Machine-learning estimates for possibly hypothetical materials

TiN (P-6m2), neutral N vacancy, N-rich
functional: ML-r²SCAN
unrelaxed E_form: 4.28 eV

CoRh4Ge2 (R-3m)
functional: ML-r²SCAN
imaginary dielectric function ε_2(633 nm): 22.9

La5RhTe4 (C2/m)
functional: ML-r²SCAN
Drude plasma energy (maximum over directions): 2.12 eV

Os₂P (Pnma)
functional: ML-r²SCAN
unscreened Drude ħω_p: 3.10 eV

Cs₁₅Ca₅SnGe₁₁ (P3m1)
functional: ML-r²SCAN
D(E_F): 0.322 per eV per atom

CuIn₈Bi₂ (C2/m)
functional: ML-r²SCAN
ρ × λ (worst axis): 18.1 ×10⁻¹⁶ Ω m²

RuAl(110) coating on Nb₂O₅(111)
functional: ML-r2SCAN+rVV10
interface spacing: 1.47 angstrom

Si(110) covered by NbPd₃
functional: ML-r2SCAN with HSE06 band edges
remark: this method failed a lab check
Schottky barrier to the valence band: 0.54 eV

TaAgAu4 (P6/mmm)
functional: ML-r²SCAN
smallest principal Drude plasma energy ħω_p: 4.69 eV

PrV₆B₆WAu (P4/mmm)
functional: ML-r²SCAN
mean atomic volume: 11.7 Å³/atom

La₅Zr₂Si₇ (Cmmm)
functional: ML-r²SCAN
ε_2^inter(0.5 eV): 54

GeAcS2 (P4/mmm)
functional: ML-r²SCAN
stiffness matrix element C33: 142 GPa

NaSc(CN2)2 (Pbcn)
functional: ML-r²SCAN
hole effective mass along the c axis: 2.87 m_e

YbFe10Ge6As3 (C2/c)
functional: ML-r²SCAN
spin polarisation at the Fermi level: -15 %

TiVMn₂Ir₂Ga₂ (Fm-3m)
functional: ML-r²SCAN
ε_2^inter(0.5 eV): 35.8

ScAgAu (P6₃/mmc)
functional: ML-r²SCAN
product of bulk resistivity and mean free path (ρ_0λ) along the optimal axis: 10.2 ×10⁻¹⁶ Ω m²